Estimated by a model fitted to DFT

ML-estimated r2SCAN+rVV10 gives a Pm-3n V3Si(111)/P-62m Pd2Si(0001) stack a work of separation of 4.7 J/m². ML-estimated r2SCAN+rVV10 gives a Fm-3m Co(110)/I-42d AgGaSe2(101) stack (remark: this method failed a lab check: work of separation) a work of separation of 2.2 J/m². ML-estimated r2SCAN+rVV10 gives a Fm-3m La(100)/I4/mcm Mo2B(211) stack a work of separation of 3.2 J/m². ML-estimated r2SCAN+rVV10 gives an I-4 Zr3Te(110)/P6/mmm YSi2(10-10) stack a work of separation of 3.3 J/m². ML-estimated r2SCAN+rVV10 predicts that a Ce(111)/C40-type TaSi2(11−21) stack (remark: this method has passed no lab check, and failed one on pairs that react) has a work of separation of 3.1 J/m². ML-estimated r2SCAN+rVV10 predicts that a Pnma NiSi(001)/P63/m Nb3S4(10-10) stack has a work of separation of 1.9 J/m². ML-estimated r2SCAN+rVV10 predicts that a Fm-3m HgF2(100)/P4/nmm SrHCl(001) stack has a work of separation of 1.1 J/m². ML-estimated r2SCAN+rVV10 gives a Pm-3m TbMg(110)/P63/mmc CuScO2(11-20) stack (remark: this method failed a lab check: work of separation) a work of separation of 2 J/m². ML-estimated r2SCAN+rVV10 predicts that P6/mmm VB2(10-11) on Cmcm ZrSi2(010) has a work of separation of 3 J/m². ML-estimated r2SCAN+rVV10 gives a P4/mmm CuAu(110)/P21/m TaSe3(001) stack a work of separation of 1.1 J/m². ML-estimated r2SCAN+rVV10 gives a Pm-3m TiTc(100)/P42/nmc HfO2(001) stack (remark: this method failed a lab check: work of separation) a work of separation of 2 J/m². ML-estimated r2SCAN+rVV10 predicts that Au(001) on Ni2Si(210) (Co2Si structure) (remark: this method has passed no lab check, and failed one on pairs that react) has a work of separation of 2.9 J/m².